A fitted model's guesses.

Zn3Sc3N5 [P63/mmc] by ML-HSE06 => predicted electronic band gap 1.5 eV
C₁₀H₁₂I₂N₂S [C2/c, No. 15] by ML-HSE06 => predicted electronic band gap 3.0 eV